These calculated values have been blurred a little, so none is exact.

Within approximate HSE06, the binding energy (neutral pair from neutral constituents, energy cost of separating the pair) for the vacancy–scandium complex (V(O)–Sc(Hf)) in m-HfO2 comes to 4.03 eV.
In approximate r2SCAN, the metastable E(2+/+) - E_VBM associated with the sodium–nitrogen complex (Na(Mg)–N(O)) in B1 MgO is -0.42 eV.
For WSi2 on Si(001), with segregated Bi (remark: this method failed its lab check), the approximate r2SCAN with HSE06 band edges n-type Schottky barrier height is about 0.39 eV.
Property: average segregation energy per defect; system: a Σ17(223) copper grain boundary with silicon atoms occupying interstices 1 and 2; approximate r2SCAN value: about -0.27 eV.
Question: For the hydrogen–phosphorus complex (H(i)–P(C)) in 4H-SiC (P6_3mc, no. 186), what is the E_CBM - E(2+/0) in approximate HSE06? Answer: 1.53 eV.
The value we adopt for the approximate HSE06 metastable E_CBM - E(0/-) of the hydrogen–lanthanum complex (H(i)–La(Hf)) in baddeleyite-type HfO2 is 0.33 eV.
For nickel-vacancy-assisted migration of nickel-site germanium in fcc Ni, approximate r2SCAN gives the highest TS energy among impurity hops as about 0.9 eV.
The approximate HSE06 data give the binding energy (neutral pair from neutral constituents, energy cost of separating the pair) for the lithium–tin complex (Li(i)–Sn(Si)) in quartz (SiO2) (P3_221, no. 154) as about 2.4 eV.
